Estimates for ideal, clean interfaces

formula & theory & remark & result \\
\hline
Pnnm CuSe2(101) on P4/nmm LaOF(001) & ML-estimated r2SCAN+rVV10 & this method failed a lab check: work of separation & ideal work of separation (W_sep) 0.62 J/m² \\
LaPd3 (110)/IrO2 (110) stack & ML-estimated r2SCAN+rVV10 & - & ideal work of separation (W_sep) 2.88 J/m² \\
V (110)/Ba2ZnSb2 (110) stack & ML-estimated r2SCAN+rVV10 & this method failed a lab check: work of separation & ideal work of separation (W_sep) 1.28 J/m² \\
TaB2 (0001)/TiC (100) stack & ML-estimated r2SCAN+rVV10 & - & ideal work of separation (W_sep) 4.46 J/m² \\
Tc (0001)/BAs (100) stack & ML-estimated r2SCAN+rVV10 & this method failed a lab check: work of separation & ideal work of separation (W_sep) 3.52 J/m² \\
ZrW2 (100)/TaIr3 (100) stack & ML-estimated r2SCAN+rVV10 & - & ideal work of separation (W_sep) 6.27 J/m² \\
ZrCoBi (100)/SrTiO3 (100) stack & ML-estimated r2SCAN+rVV10 & - & ideal work of separation (W_sep) 1.88 J/m² \\
I41/amd Mo2N(101) on P63/mmc NiAs(10-10) & ML-estimated r2SCAN+rVV10 & - & ideal work of separation (W_sep) 3.67 J/m² \\
TiSi (210)/Er2O2Se (0001) stack & ML-estimated r2SCAN+rVV10 & this method failed a lab check: work of separation & ideal work of separation (W_sep) 1.19 J/m² \\
Pm-3m ScAl3(100) on Im-3m Fe(110) & ML-estimated r2SCAN+rVV10 & - & ideal work of separation (W_sep) 3.84 J/m² \\
Hf (10-10)/Ag (110) stack & ML-estimated r2SCAN+rVV10 & - & ideal work of separation (W_sep) 2.66 J/m² \\
P63/mcm Ta5N6(0001) on P-3m1 NiTe2(0001) & ML-estimated r2SCAN+rVV10 & - & ideal work of separation (W_sep) 2.1 J/m² \\
IrO2 (110)/K3Bi (10-11) stack & ML-estimated r2SCAN+rVV10 & this method failed a lab check: work of separation & ideal work of separation (W_sep) 1.33 J/m² \\
Nb5Ge3 (101)/Ti5Te4 (100) stack & ML-estimated r2SCAN+rVV10 & - & ideal work of separation (W_sep) 1.64 J/m² \\
ilmenite-structured MgTiO3 (10−14) with a Sc (0001) overlayer & ML-estimated r2SCAN+rVV10 & this method failed a lab check: a work of adhesion's change between two substrates & separation work 2.17 J/m² \\
Sn (100)/PtCoO2 (11-20) stack & ML-estimated r2SCAN+rVV10 & - & ideal work of separation (W_sep) 2.06 J/m² \\
Zr2Ni (211)/MgSb2O6 (100) stack & ML-estimated r2SCAN+rVV10 & this method failed a lab check: work of separation & ideal work of separation (W_sep) 4.76 J/m² \\
P4/mbm Hf3Ge2(111) on P63/mmc Re(10-11) & ML-estimated r2SCAN+rVV10 & - & ideal work of separation (W_sep) 4.56 J/m² \\
RuB2 (001)/GdNbO4 (010) stack & ML-estimated r2SCAN+rVV10 & this method failed a lab check: work of separation & ideal work of separation (W_sep) 1.29 J/m² \\
P63/mmc CrSb(10-10) on P-6m2 NbN(10-11) & ML-estimated r2SCAN+rVV10 & - & ideal work of separation (W_sep) 2.4 J/m² \\
Fm-3m NdSb(100) on Fm-3m CaS(100) & ML-estimated r2SCAN+rVV10 & this method failed a lab check: work of separation & ideal work of separation (W_sep) 0.42 J/m² \\
Fm-3m TbN(100) on C2/m Y2Si2O7(010) & ML-estimated r2SCAN+rVV10 & - & ideal work of separation (W_sep) 1.34 J/m² \\
Fe3Si (110)/HfMo2 (110) stack & ML-estimated r2SCAN+rVV10 & - & ideal work of separation (W_sep) 4.35 J/m² \\
PrCd (100)/AlNbO4 (20-1) stack & ML-estimated r2SCAN+rVV10 & this method failed a lab check: work of separation & ideal work of separation (W_sep) 1.86 J/m² \\
BaNbO3 (100)/PdSe2 (001) stack & ML-estimated r2SCAN+rVV10 & this method failed a lab check: work of separation & ideal work of separation (W_sep) 1.35 J/m² \\
Hf3Te2 (001)/hexagonal Co (0001) stack & ML-estimated r2SCAN+rVV10 & - & ideal work of separation (W_sep) 0.97 J/m² \\
LaRh (010)/Au2O3 (110) stack & ML-estimated r2SCAN+rVV10 & this method failed a lab check: work of separation & ideal work of separation (W_sep) 5.61 J/m² \\
Ti3InN (100)/KMgH3 (110) stack & ML-estimated r2SCAN+rVV10 & this method failed a lab check: work of separation & ideal work of separation (W_sep) 1.12 J/m² \\
Ag (110)/BaPd (010) stack & ML-estimated r2SCAN+rVV10 & - & ideal work of separation (W_sep) 1.26 J/m² \\
ZnSnP2 (110)/Pb2ZrTiO6 (100) [perovskite (110)] stack & ML-estimated r2SCAN+rVV10 & - & ideal work of separation (W_sep) 1.11 J/m² \\
NbRu (101)/Mo3B2 (110) stack & ML-estimated r2SCAN+rVV10 & - & ideal work of separation (W_sep) 5.5 J/m² \\
Pm-3m BaMoO3(110) on P4/nmm BaZrN2(001) & ML-estimated r2SCAN+rVV10 & this method failed a lab check: work of separation & ideal work of separation (W_sep) 0.71 J/m² \\